Compound, Space group, Functional, Specific heat at constant volume at 298 K [J g⁻¹ K⁻¹]
ordered Y3ScSn1.5Ge0.5Te2, I-42d, ML-r2SCAN+rVV10, 0.245
Ba4Ni3O9Sn, Pm-3n, ML-r²SCAN, 0.363
MgO6TeTi, P4_2nm, ML-r2SCAN+U, 0.544
As4Cd2HfO2S12, P-31m, ML-r²SCAN, 0.417
Br5CoFr3, I4/mcm, ML-r2SCAN+U+rVV10, 0.204
Co3Ge4IrSr3V, F-43m, ML-r²SCAN, 0.292
Bi2CaO6, P4_2/mnm, ML-r²SCAN, 0.323
Al2Se2Te, I4_1md, ML-r2SCAN+rVV10, 0.333
La3O3P, C2/m, ML-r²SCAN, 0.310
H4MgSr, Cmc2_1, ML-r²SCAN, 0.674
O7Sb2Ti, Pa-3, ML-r²SCAN, 0.457
GaMg3Ni2, Fd-3m, ML-r²SCAN, 0.531
O11Sb2Zr4, C2/c, ML-r²SCAN, 0.420
N4PtSc8, F-43m, ML-r²SCAN, 0.437
Mg2Nb, P6_3/mmc, ML-r²SCAN, 0.484
Ba4Sb6O19, I23, ML-r²SCAN, 0.350
Dy3F12Rh2Ti, I4/m, ML-r²SCAN, 0.395
As2CoFe, P2_13, ML-r²SCAN, 0.346
GeSSe, P1, ML-r2SCAN+rVV10, 0.373
IrNi2V, I4/mmm, ML-r²SCAN, 0.253
BiGaO3, Pnma, ML-r2SCAN+U, 0.312
ZrCo6Al5, Cmmm, ML-r²SCAN, 0.454
MnSr2Te3, Pnma, ML-r²SCAN, 0.239
Hf2NbB2PtC, P63/mmc, ML-r²SCAN, 0.204